According to ML-r2SCAN+rVV10, MgCu₂ (100) on top of zirconium trialuminide (001) (remark: this method failed a lab check) has a work of separation per unit area of 3.04 J/m².
At the ML-r2SCAN+rVV10 with HSE06 band edges level, 1L-PtS₂ supported on cobalt disilicide (111) (remark: this method failed a lab check) shows an n-type Schottky barrier of 1.02 eV.
At the ML-r2SCAN+rVV10 level, O18H18N2 [P-1] shows a bulk modulus K of 19.4 GPa.
According to ML-r2SCAN+rVV10, Hf2V2Te3O [P4/nmm] has an αV/3 at 300 K of 11.7 10⁻⁶/K.
According to ML-r2SCAN with HSE06's shift, amorphous (SiO₂)₀.₈₁₂(B₂O₃)₀.₀₄₂(ZnO)₀.₀₇₃(SrO)₀.₀₇₃ (remark: a learned potential made the glass; this method failed a lab check) has a predicted optical gap E_opt from Tauc extrapolation of 6.33 eV.
According to ML-r2SCAN, from the Fermi surface, rhombohedral La₅Ni₂B₂N₅ [R3̄m] has a direction-averaged plasma frequency of 3.09 eV.
According to ML-HSE06, the point defect Pt_{Zn} in tetragonal Zn₂GeSiN₄ [I4̄] (remark: further charges may be stable) has a (+/0) donor level above the valence band of 1.55 eV.
At the ML-r2SCAN+rVV10 with HSE06 band edges level, bismuth selenide (0001) on top of barium hexafluorotitanate (101̄0) shows a valence band lineup (Bi₂Se₃ measured from BaTiF₆) of 4.76 eV.
According to ML-r²SCAN, triclinic Na₄Nb₉Bi₁₂Cl₉O₃₈ [P1] has a mh* of 4.6 mₑ.
At the ML-r²SCAN level, orthorhombic CuCrHfSe₄ [Imma] (remark: without LO-TO splitting) shows a highest-frequency Γ mode without LO–TO splitting of 276 cm-1.
At the ML-HSE06 + spin-orbit coupling level, the interface of Al₀.₅Ga₀.₅As₀.₁₈₇₅Sb₀.₈₁₂₅ with In₀.₁₈₇₅Al₀.₂₅Ga₀.₅₆₂₅As₀.₂₅P₀.₇₅ on a (001) InP substrate (remark: this method failed a lab check) shows a conduction band lineup (In₀.₁₈₇₅Al₀.₂₅Ga₀.₅₆₂₅As₀.₂₅P₀.₇₅ measured from Al₀.₅Ga₀.₅As₀.₁₈₇₅Sb₀.₈₁₂₅) of -0.37 eV.
At the ML-HSE06 level, monoclinic C₂H₄Ba₂F₂O₆S₂ [P2₁/c] shows an optical dielectric constant of 2.53.
At the ML-r2SCAN+rVV10 level, the (0001) surface of NaIn(CO3)2 [P63/m] shows an ionization potential of 5.64 eV.
According to ML-r²SCAN, the (021) surface of Ta14NbV [Cmmm] has a surface energy γ of 2.73 J/m².
At the ML-r²SCAN level, Ti2Zr2C2O2N [R-3m] shows a predicted Eg of 0.00 eV.
At the ML-r2SCAN+rVV10 level, the (110) surface of BaSe [Fm-3m] (from the bulk band edges) shows an ionization potential of 4.62 eV.